A fitted model's guesses for known or invented materials (not simulated directly)

Calculations on Zn7Pd2 (P-31m) with ML-r²SCAN yield an interband ε2 (1.25 eV) of 19.3.
With ML-r²SCAN, we obtain for Y4InN (Pmmn) an interband ε2 (1.25 eV) of 20.8.
Calculations on CsCuHg6Te2Se6 (P-62m) with ML-r²SCAN yield an interband ε2 (1.25 eV) of 3.60.
Calculations on Ca2CuRh2 (C2/m) with ML-r²SCAN yield an interband ε2 (1.25 eV) of 22.9.
Calculations on Sn5PtSb3 (P63/mcm) with ML-r²SCAN yield an interband ε2 (1.25 eV) of 56.5.
With ML-r²SCAN, we obtain for Zr2Sc4Ga3B4Rh12 (P-3m1) an interband ε2 (1.25 eV) of 26.3.
With ML-r²SCAN, we obtain for In3Mg2Ni3 (Immm) an interband ε2 (1.25 eV) of 22.7.
With ML-r2SCAN+rVV10, we obtain for NiSn2Te3 (P21/m) an interband ε2 (1.25 eV) of 23.3.
Calculations on SrAl12 (I4/mmm) with ML-r²SCAN yield an interband ε2 (1.25 eV) of 62.
With ML-r²SCAN, we obtain for Ba2CuMgGa2 (Ibam) an interband ε2 (1.25 eV) of 17.5.
With ML-r²SCAN, we obtain for Cu6Ag3S4O5 (C2/m) an interband ε2 (1.25 eV) of 6.5.
With ML-r²SCAN, we obtain for Ta3Ti3Co6Cu2Pd4 (Cmmm) an interband ε2 (1.25 eV) of 32.2.